Output of a DFT surrogate for materials that may not exist (not simulated directly)

Q: What does an ML model of a learned potential give for amorphous Sb53Al47 oxynitride with 28% N?
A: The specific mass is 4.47 g cm⁻³.

Task: estimate the ML-r²SCAN+rVV10 with HSE06 band edges result for a film of hexagonal GaN (11-20) on WSe2 (0001).
Answer: valence band discontinuity ΔE_v (positive if higher in GaN) -1.19 eV

Q: What does ML-HSE give for trigonal NbCu2LiS4 in #144?
A: The predicted energy gap is 2.63 eV.

Task: estimate the ML-r²SCAN+rVV10 with HSE06 band edges result for a film of ThIr5 (0001) on Bi2Se3O10 (110), coincidence cell 2 (remark: this method failed a lab check).
Answer: n-type barrier height 1.47 eV

Q: What does ML-r²SCAN give for cubic Ga2Ca in #227?
A: The ρ(300 K) is 15.3 μΩ·cm.

Q: What does ML-r²SCAN+rVV10 with HSE06 band edges give for a film of monoclinic MoO2 (10-1) on Si2CN4 (100) (remark: this method failed a lab check)?
A: The n-type barrier height is 3.84 eV.

Q: What does ML-r²SCAN+rVV10 with HSE06 band edges give for a film of CuGaTe2 (110) on Si (111), coincidence cell 2?
A: The valence band discontinuity ΔE_v (positive if higher in CuGaTe2) is -0.10 eV.

Q: What does ML-r²SCAN+rVV10 give for GeTeS glass (atomic ratio Ge:Te:S = 61:18:21) (remark: a learned potential made the glass)?
A: The elastic modulus (E) is 43.4 GPa.

Task: estimate the ML-HSE result for the monoclinic Ti2LaCaO6(001) surface in #3 (from the bulk band edges).
Answer: VBM depth below vacuum 3.10 eV

Task: estimate the ML-r²SCAN+rVV10 with HSE06 band edges result for a film of TaO2 (100) on GeAsSe (001) (remark: this method failed a lab check).
Answer: n-type barrier height 0.82 eV

Task: estimate the ML-r²SCAN result for Ta–Si–Zr–Ti–O glass (21.4 at.% Ta, 3.9 at.% Si, 2.7 at.% Zr, 1.8 at.% Ti and 70.2 at.% O) (remark: a learned potential made the glass).
Answer: ε_s 16.4

Q: What does ML-r²SCAN+U give for monoclinic WNb9O25 in #5 (remark: without LO-TO splitting)?
A: The highest optical phonon frequency at Γ is 970 cm⁻¹.

Q: What does ML-r²SCAN give for Mg and Au on each other's sites in Mg3AuRh2 in Fd-3m (charge: 0)?
A: The close anti-site pair energy is 1.20 eV.

Q: What does ML-r²SCAN with hybrid band edges give for amorphous Ta1O2.14N0.24 on 3C-SiC (remark: a learned potential made the glass; this method failed a lab check)?
A: The electron injection barrier is 1.12 eV.

Q: What does ML-r²SCAN give for C16H10CrO6S in P21/m?
A: The optical dielectric constant is 3.30.

Q: What does ML-r²SCAN+U give for triclinic CoNiLiBr6 in #1 (at 300 K)?
A: The isotope-pure lattice thermal conductivity (LTC) is 1.26 W/(m K).

Q: What does ML-r²SCAN+rVV10 give for orthorhombic Ga3Co2Sc in #63?
A: The formation energy from the elements is -0.37 eV/atom.

Q: What does ML-r²SCAN give for orthorhombic Sn6IrHo2 in #65 (remark: 4f levels left out)?
A: The predicted energy gap is 0.00 eV.

Q: What does ML-r²SCAN give for amorphous Al62Mg29Si9 oxide (remark: a learned potential made the glass)?
A: The formation energy is -3.03 eV/atom.

Task: estimate the ML-HSE06 + SOC result for the junction between CdTe and HgCdTe (Hg fraction 0.625) (substrate: CdTe(001)) (remark: this method failed a lab check).
Answer: valence band discontinuity ΔE_v (positive if higher in CdTe) -0.31 eV

Task: estimate the ML-r²SCAN result for non-crystalline FeTiP (atomic ratio Fe:Ti:P = 54:29:17) (remark: a learned potential made the glass).
Answer: gravimetric density 6.22 g cm⁻³

Q: What does ML-r²SCAN+rVV10 give for monoclinic NpCr2Cs2Se6 in #12 (at 300 K)?
A: The isotope-pure lattice thermal conductivity (LTC) is 2.13 W/(m K).

Task: estimate the ML-r²SCAN result for VSi2 in contact with AlAs (001).
Answer: interfacial energy σ 1.88 J/m^2

Q: What does ML-r²SCAN give for the tetragonal ScGeBa(100) surface in #119?
A: The ΔE_NH3* (r2SCAN) is -0.95 eV.

Q: What does ML-r²SCAN give for the tetragonal Pd9WBe2(100) surface in #123?
A: The surface energy is 1.82 J/m^2.

Q: What does ML-r²SCAN+rVV10 give for single-layer WSSe (S side down) on a Pd (110) electrode?
A: The work per unit area to rigidly separate the interface is 1.51 J/m^2.

Task: estimate the ML-r²SCAN result for the monoclinic Pt8V2Ta(20-1) surface in #12.
Answer: surface energy 2.17 J/m^2

Task: estimate the ML-r²SCAN+rVV10 result for Zr–Y–O–N glass (37.81 at.% Zr, 0.77 at.% Y, 30.71 at.% O and 30.71 at.% N) (remark: a learned potential made the glass).
Answer: formation energy -2.62 eV/atom

Task: estimate the ML-RPBE result for the (0001) surface of Sc3C in R-3c.
Answer: DFT (RPBE) adsorption energy for N* -2.72 eV

Task: estimate the ML-r²SCAN result for Ca3Mg3N4O16 in P3221.
Answer: r2SCAN electronic dielectric constant 2.60

Task: estimate the ML-DD-RSH-CAM result for a native silicon interstitial (Si_i) in α-calcium silicon nitride (remark: further charges may be stable).
Answer: trap level E_t − E_v (0/−1) 3.37 eV

Q: What does ML-r²SCAN give for Cs2KAlP2 in Ibam (remark: without LO-TO splitting)?
A: The highest optical phonon frequency at Γ is 359 cm⁻¹.